Sr₂RhAu (space group Amm2, No. 38), (122) face by ML-RPBE => ΔE_COOH* (RPBE) -1.7 eV
ScPt₆Sn (space group P4/mmm, No. 123), (111) face by an ML model of the study of adsorption in HSE06+D4 (starting from r2SCAN's structures) => HSE06+D4 adsorption energy of hydrogen -0.9 eV
HfTa₂Nb₂Ni₁₄S (space group P4/mmm, No. 123), (103) face by ML-RPBE => hydrogen adsorption energy calculated with the RPBE functional -0.6 eV
Pd₅Al₃ (space group Pbam, No. 55), (100) face by ML-RPBE => oxygen adsorption energy calculated with the RPBE functional -0.2 eV
Ba₂NiZn (space group P6₃/mmc, No. 194), (10-10) face by an ML model of the study of adsorption in HSE06+D4 (starting from r2SCAN's structures) => energy of adsorption of OH from the D4-corrected HSE06 hybrid functional -1.9 eV
FeTa₃N₄ (space group Pm-3m, No. 221), (100) face by ML-RPBE => ΔE_OH* (RPBE) -1.1 eV
Bi₃SbAs₂ (space group P3m1, No. 156), (0001) face by an ML model of the study of adsorption in HSE06+D4 (starting from r2SCAN's structures) => HSE06+D4 adsorption energy of oxygen 1.4 eV
Lu₂SiO₅ (space group Pnma, No. 62), (210) face by an ML model of the study of adsorption in HSE06+D4 (starting from r2SCAN+rVV10's structures) => HSE06+D4 adsorption energy of hydrogen 1.2 eV
ScIrAl6 (space group P4/mmm), (102) surface by ML-RPBE => ΔE_CH₃* (RPBE) 0.4 eV
SrNiGeO₄ (space group P4₁22, No. 91), (001) face by an ML model of the study of adsorption in HSE06 (starting from r2SCAN's structures) => adsorption energy E_ads of OH calculated with the HSE06 hybrid functional 1.1 eV
IrLa (space group P4/mmm), (101) surface by ML-RPBE => nitrogen adsorption energy calculated with the RPBE functional -0.5 eV
Ga₄AsP₂N (space group I-42m, No. 121), (101) face by an ML model of the study of adsorption in HSE06 (starting from r2SCAN's structures) => adsorption energy E_ads of CO calculated with the HSE06 hybrid functional -0.7 eV
V5Mn6Ge (space group Cmmm), (110) surface by ML-r²SCAN => energy of hydrogen adsorption with the regularized-restored SCAN (r²SCAN) functional -0.9 eV
TaZn₂CrPAu₉ (space group P4/nmm, No. 129), (101) face by ML-RPBE => ΔE_NH₂* (RPBE) -0.4 eV
Zr5Sb3P (space group I4/mmm), (103) surface by ML-RPBE => sulfur adsorption energy calculated with the RPBE functional -2.8 eV
LaAcO₃ (space group Pnma, No. 62), (100) face by an ML model of the study of adsorption in HSE06+D4 (starting from r2SCAN+rVV10's structures) => HSE06+D4 adsorption energy of sulfur -0.5 eV
NiGeAsTe (space group R3m, No. 160), (11-20) face by ML-RPBE => nitrogen adsorption energy calculated with the RPBE functional 1.2 eV
YTaN (space group P4/nmm), (102) surface by ML-RPBE => hydrogen adsorption energy calculated with the RPBE functional -1.1 eV
PbTi₂O₆ (space group P-31m, No. 162), (0001) face by an ML model of the study of adsorption in HSE06+D4 (starting from r2SCAN's structures) => HSE06+D4 adsorption energy of hydrogen -1.9 eV
Ca₆Au₃N (space group P2₁/c, No. 14), (012) face by ML-RPBE => oxygen adsorption energy calculated with the RPBE functional -2.1 eV
double perovskite Ba₂DyReO₆, (100) face by an ML model of the study of adsorption in HSE06+D4 (starting from r2SCAN's structures) => HSE06+D4 adsorption energy of oxygen -0.5 eV
SrYScSe₄ (space group Pnma, No. 62), (100) face by an ML model of the study of adsorption in HSE06+D4 (starting from r2SCAN's structures) => energy of adsorption of CO from the D4-corrected HSE06 hybrid functional -0.6 eV
Sn₂GeSb₂ (space group R-3m, No. 166), (10-14) face by ML-RPBE => oxygen adsorption energy calculated with the RPBE functional 0.6 eV
double perovskite Ba₂FeWO₆ (space group Fm-3m, No. 225), (111) face by ML-BEEF-vdW, on RPBE's structures => ΔE_ads of O* (DFT, BEEF-vdW) 0.1 eV
La₂Ni₄CoPd₃ (space group P-4m2, No. 115), (112) face by an ML model of the study of adsorption in HSE06 (starting from r2SCAN's structures) => HSE06 ΔE_ads(O) -0.9 eV
TaSi4As6Ru2 (space group Cmcm), (010) surface by ML-RPBE => carbon adsorption energy calculated with the RPBE functional 3.5 eV
Dy₃HfN₄ (space group C2/m, No. 12), (100) face by ML-RPBE => ΔE_OH* (RPBE) -1.5 eV
Mg2TiSiN4 (space group Pmn21), (010) surface by an ML model of the study of adsorption in HSE06+D4 (starting from r2SCAN's structures) => HSE06+D4 adsorption energy of sulfur -0.5 eV
ordered CdSe₁.₅S₀.₅ (space group P2₁, No. 4), (10-2) face by ML-RPBE => hydrogen adsorption energy calculated with the RPBE functional 0.4 eV
ZrY₂Co₉ (space group R-3m, No. 166), (10-17) face by an ML model of the study of adsorption in HSE06+D4 (starting from r2SCAN+U's structures) => energy of adsorption of NH₃ from the D4-corrected HSE06 hybrid functional -1.1 eV
PdAs₃ (space group R-3m, No. 166), (01-15) face by an ML model of the study of adsorption in HSE06 (starting from r2SCAN's structures) => adsorption energy E_ads of OH calculated with the HSE06 hybrid functional 0.3 eV
Zn₂TiSnN₄ (space group Pmn2₁, No. 31), (010) face by an ML model of the study of adsorption in HSE06+D4 (starting from r2SCAN's structures) => HSE06+D4 adsorption energy of fluorine 0.9 eV